# Output of a DFT surrogate

We ran ML-r2SCAN+U on NiY2O4 (I41/amd) and found that its phonon free energy at 600 K is -62 meV atom⁻¹.

We ran ML-r²SCAN on LaSnSi (Cmcm) and found that its reflectivity at the dip is 45.6 %.

When Al2Cd3IrPd6 (I-42d) is calculated with ML-r2SCAN+rVV10, the CIELAB lightness is 81.2.

We ran ML-r²SCAN on MnRhAl5 (Cmcm) and found that its cohesive energy E_c is 4.25 eV per atom.

When YAl3Zn6Au5 (P-1) is calculated with ML-r²SCAN, the R at λ = 633 nm is 64.8 %.

We ran ML-r²SCAN on Sr5Si2P (I4/mcm) and found that its C_abs/V of a small sphere in water (400–700 nm) is 11.8 μm²/μm³.

We ran ML-r²SCAN on Co6CAs2 (P-62m) and found that its energy of the lowest plasmon mode is 20.7 eV.

When CaScSb (I4/mmm) is calculated with ML-r2SCAN+rVV10, the interband imaginary permittivity ε″ at 0.75 eV is 9.4.

When CaLu2YSb4 (P2/m) is calculated with ML-r2SCAN+rVV10, the Young's modulus is 72 GPa.

When TiSc (I41md) is calculated with ML-r²SCAN, the interband imaginary permittivity ε″ at 1.5 eV is 26.1.

We ran ML-r²SCAN on Ta4Ti3NbV4 (P1) and found that its interband imaginary permittivity ε″ at 1 eV is 49.6.

When Sc4Nb2Sn2NO (P4/mmm) is calculated with ML-r²SCAN, the interband imaginary permittivity ε″ at 1.25 eV is 22.8.

We ran ML-r²SCAN on Zn2Si (I4/mmm) and found that its product of resistivity and electron mean free path along the least favourable axis is 11.1 ×10⁻¹⁶ Ω m².

When Sc5TiAl3Ga5 (Cmm2) is calculated with ML-r²SCAN, the minimum unscreened plasma energy over polarizations is 2.09 eV.

When TiSi2(010) (C54 type) covered by Y(0001) is calculated with ML-r2SCAN+rVV10, the equilibrium interfacial distance d_0 is 1.77 angstrom.

We ran ML-r2SCAN+U on Pb2CaCuCr2F14 (C2/c) (at 300 K) and found that its lattice thermal diffusivity is 0.377 mm²/s.

When Ba2Rh2Sb (C2/c) is calculated with ML-r²SCAN, the interband imaginary permittivity ε″ at 0.75 eV is 26.7.

When cubic TaN(100)/orthorhombic GaO2H(100) is calculated with ML-r2SCAN+rVV10 with HSE06 band edges (remark: this method failed a lab check), the Schottky barrier height for holes is 4.99 eV.

When MgFe3Os4 (P-3m1) is calculated with ML-r²SCAN, the interband imaginary permittivity ε″ at 1.5 eV is 46.6.

When YCo3 (R-3m) is calculated with ML-r²SCAN, the imaginary relative permittivity (2nk) at 633 nm is 23.8.

When a film of tetragonal SnO2(110) on rhombohedral Sb2Te3(0001) is calculated with ML-r2SCAN+rVV10, the interface dipole is 1.16 eV.

We ran ML-r²SCAN on the (012) face of CsGa2P5O16 (Pc) (from the bulk band edges) and found that its E_vac − E_CBM is 2.85 eV.

We ran ML-r2SCAN+U on H2WF6 (P-3m1) and found that its estimated minimum vertical gap between the valence and conduction bands is 2.28 eV.

We ran ML-r²SCAN on PuGeO (Pmmm) and found that its average volume per atom is 17.9 Å^3/atom.

When AgScSi2 (Cmcm) is calculated with ML-r²SCAN, the interband imaginary permittivity ε″ at 0.5 eV is 52.

We ran ML-r2SCAN+U on La3PrCr4O12 (P212121) and found that its energy separation to the next conduction band of the same spin is 0.00 eV.

We ran ML-r²SCAN on the (010) face of SrCaZnAsP (Cmc21) and found that its estimated surface band gap is 0.97 eV.

We ran ML-r2SCAN+rVV10 on Mn2AgS6 (C2/m) and found that its electronic DOS g(E_F) is 0.263 per eV per atom.

We ran ML-r²SCAN on CaNi3Ge2 (P63/mmc) and found that its daylight transmission at 10 nm thickness is 39.3 %.

We ran ML-r²SCAN on Tb3Ni2Zn9 (Immm) and found that its interband imaginary permittivity ε″ at 1.25 eV is 31.9.

We ran ML-r²SCAN on ZnSn8Al5 (P31m) and found that its product of resistivity and electron mean free path along the least favourable axis is 38.0 ×10⁻¹⁶ Ω m².

We ran ML-r²SCAN on Sr2CuAg2 (C2/m) and found that its R at λ = 550 nm is 60.2 %.